Values estimated by a neural network for possibly hypothetical materials (not simulated directly):

ML-r2SCAN+rVV10 run on RbTmCdTe3 (Cmcm), at 300 K finished: median free path of the heat carriers = 14.7 nm
ML-DFT-r2SCAN run on Ga₂In₂MgNiO₈ (Pm, no. 6), at T = 300 K finished: median free path of the heat carriers = 126 nm
ML-DFT-r2SCAN run on Al₂ZnGeAs₄ (I4̄2m, no. 121), at T = 300 K finished: median free path of the heat carriers = 310 nm
ML-r2SCAN+rVV10 run on Sr₃RaSb₂O (I4mm, no. 107), at T = 300 K finished: median free path of the heat carriers = 28.5 nm
ML-DFT-r2SCAN run on KZnGa3P4 (R3m), at 300 K finished: median free path of the heat carriers = 29.5 nm
ML-DFT-r2SCAN run on LuCsO₂ (R3̄m, no. 166), at T = 300 K finished: median free path of the heat carriers = 19.3 nm
ML-DFT-r2SCAN run on Na2ZrSe3 (C2/m), at 300 K finished: median free path of the heat carriers = 14.1 nm
ML-DFT-r2SCAN run on Au₂HgGeSeS₃ (P1̄, no. 2), at T = 300 K finished: median free path of the heat carriers = 14.5 nm
ML-DFT-r2SCAN run on NaLaSe₂O₈ (P1̄, no. 2), at T = 300 K finished: median free path of the heat carriers = 6.2 nm
ML-r2SCAN+U run on SbPO₄ (Pnma, no. 62), at T = 300 K finished: median free path of the heat carriers = 10.9 nm
ML-DFT-r2SCAN run on LuPaO4 (I41/amd), at 300 K finished: median free path of the heat carriers = 15.4 nm
ML-DFT-r2SCAN run on CrBi2W3Cl2O12 (P21), at 300 K finished: median free path of the heat carriers = 12.2 nm
ML-DFT-r2SCAN run on InKS₂ (Pna2₁, no. 33), at T = 300 K finished: median free path of the heat carriers = 10.9 nm
ML-r2SCAN+U run on B2CoSiO6 (P21/c), at 300 K finished: median free path of the heat carriers = 40 nm
ML-r2SCAN+rVV10 run on ZnMo2O7 (P21), at 300 K finished: median free path of the heat carriers = 4.1 nm
ML-DFT-r2SCAN run on Al₂Ra₃Ge₃O₁₂ (Ia3̄d, no. 230), at T = 300 K finished: median free path of the heat carriers = 63 nm
ML-DFT-r2SCAN run on PdMgP₂O₇ (Pmc2₁, no. 26), at T = 300 K finished: median free path of the heat carriers = 37 nm
ML-r2SCAN+rVV10 run on CaBaGeS₄ (P2₁/m, no. 11), at T = 300 K finished: median free path of the heat carriers = 6.9 nm
ML-DFT-r2SCAN run on Al₁₂MgSi₄O₂₇ (P3̄, no. 147), at T = 300 K finished: median free path of the heat carriers = 76 nm
ML-DFT-r2SCAN run on In₄ZnMgSe₈ (Fd3̄m, no. 227), at T = 300 K finished: median free path of the heat carriers = 90 nm
ML-DFT-r2SCAN run on CaTeO3 (R3m), at 300 K finished: median free path of the heat carriers = 22.9 nm
ML-r2SCAN+U run on Ni₂CuSc₃O₉ (Pnma, no. 62), at T = 300 K finished: median free path of the heat carriers = 38 nm
ML-r2SCAN+rVV10 run on BeHg₂MgS₄ (I4̄2m, no. 121), at T = 300 K finished: median free path of the heat carriers = 9.0 nm
ML-DFT-r2SCAN run on MgSbAsO₆ (Pnma, no. 62), at T = 300 K finished: median free path of the heat carriers = 49 nm